ML estimates for materials that may not exist (not calculations):

Compound & Functional & Remark & Young's modulus [GPa] \\
\hline
non-crystalline Ti$_{0.64}$Zr$_{0.2}$Cu$_{0.16}$ & ML-r2SCAN & a learned potential made the glass; the modulus is about 15% above a fully relaxed glass's & 81 \\
non-crystalline Co$_{0.66}$Ta$_{0.3}$Si$_{0.04}$ & ML-r2SCAN & a learned potential made the glass; the modulus is about 15% above a fully relaxed glass's & 173 \\
Hf$_{0.73}$Ta$_{0.15}$Ti$_{0.12}$O$_{2.08}$ glass & ML-r2SCAN+rVV10 & a learned potential made the glass & 139 \\
non-crystalline Fe$_{0.81}$Nb$_{0.05}$B$_{0.14}$ & ML-r2SCAN & a learned potential made the glass; the modulus is about 15% above a fully relaxed glass's & 159 \\
Si–N glass (62 at.% Si and 38 at.% N, mass density 2.632 g cm⁻³) & ML-r2SCAN+rVV10 & a learned potential made the glass & 175 \\
Ga–As–S glass (20 at.% Ga, 40 at.% As and 40 at.% S) & ML-r2SCAN+rVV10 & a learned potential made the glass & 30.5 \\
non-crystalline Co$_{0.75}$Hf$_{0.16}$Cr$_{0.03}$B$_{0.06}$ & ML-r2SCAN & a learned potential made the glass; the modulus is about 15% above a fully relaxed glass's & 146 \\
Pb$_{0.68}$Y$_{0.32}$O$_{1.16}$ glass & ML-r2SCAN+rVV10 & a learned potential made the glass & 41.6 \\
In$_{0.25}$As$_{0.67}$Sb$_{0.08}$ glass & ML-r2SCAN+rVV10 & a learned potential made the glass & 41.1 \\
Zr$_{0.8}$Mg$_{0.2}$O$_{1.8}$ glass & ML-r2SCAN+rVV10 & a learned potential made the glass & 139 \\
Al$_{0.68}$Sr$_{0.2}$Ga$_{0.12}$O$_{1.4}$ glass & ML-r2SCAN+rVV10 & a learned potential made the glass & 104 \\
Si$_{0.56}$Ca$_{0.22}$B$_{0.11}$Zr$_{0.11}$O$_{1.72}$ glass & ML-r2SCAN+rVV10 & a learned potential made the glass & 67 \\